Approximate values from a learned model for known or invented materials (not first-principles results):

ML-HSE gives the (100) surface of AgFeF4 in P-1 (from the bulk band edges) a VBM depth below vacuum of 7.9 eV.
ML-r²SCAN+rVV10 predicts that the W(110)/1L-arsenene contact has an unrelaxed work of adhesion of 2.2 J/m².